Estimated by a model fitted to DFT

At the ML-r2SCAN+rVV10 level, a WC-type ZrTe (10-11)/rhombohedral Bi (0001) junction shows a work of separation of 1.09 J/m².
According to ML-r2SCAN+rVV10, a fcc Co (110)/hexagonal Nb3Te4 (10-10) junction has a work of separation of 2.1 J/m².